These calculated values have been blurred a little, so none is exact.

The approximate DFT-r2SCAN number for the segregation energy normalised per defect of the C-decorated Σ3(111) boundary in Mo (interstitial position 3, 2× supercell) is about -1.58 eV.
The approximate DFT-r2SCAN prediction for the ΔE_seg (GaN bulk → interface) of interfacial N-site O in the AlN/GaN(0001) heterostructure (0.71×10¹⁴ per cm²) is about 0.2 eV.
At the approximate r2SCAN+rVV10 with HSE06 band edges level, the hole barrier from SnSe into arsenene for monolayer arsenene stacked on monolayer SnSe (remark: this method failed a lab check: barrier for holes) is 1.2 eV.
The value we adopt for the approximate PBE0 (+/0) charge transition level above the VBM of Al-site Be in α-Al2O3 (R-3c, no. 167) is 1.23 eV.
Method: approximate r2SCAN with HSE06 band edges; property: hole Schottky barrier; structure: ZrGa on CdZnTe2(110) (remark: this method failed its lab check); value: 1.06 eV.
The short answer is that the approximate DFT-r2SCAN activation energy for diffusion for Zn migration by the vacancy mechanism in Co (P63/mmc, hcp, on Co's site, paired with a vacancy of Co) is about 2.5 eV.
Approximate DFT-HSE06 | Si-site Al paired with Si-site As in 4H-CSi | complex binding energy (E_F at the VBM, energy cost of separating the pair) | about 0.5 eV
Estimated complex binding energy (Ge_Al′′′ + La_Al^{×} → (Ge_Al-La_Al)′′′, energy cost of separating the pair) for Ge on Al's site next to La on Al's site in α-Al2O3 (R-3c) (remark: some electrons of Ge_Al–La_Al(-3) may be the host's own; some electrons of Ge_Al(-3) may be the host's own) (approximate DFT-HSE06): about 1.1 eV.
Note on a solid solution of oxygen in gold at a temperature of 550 K: GB segregation free energy with approximate DFT-r2SCAN is about -0.25 eV.
Checked the approximate DFT-r2SCAN band offset shift (GaP − Si) for the GaP/Si(001) heterojunction with Pb replacing an interfacial Si atom (1.69×10¹⁴ per cm²) and got 0.1 eV.
For As-site Si paired with Ga-site Sn in ZB AsGa, the approximate DFT-r2SCAN lowest energy found relative to the nearest-neighbour configuration for defects 4.7 Å apart in charge state 0 is about 0.10 eV.
Approximate HSE06 with spin–orbit coupling | the junction between Al0.8125Ga0.1875As and In0.0625Al0.9375As, pseudomorphic on GaAs0.5625P0.4375(001) | electron barrier from Al0.8125Ga0.1875As into In0.0625Al0.9375As | -0.01 eV
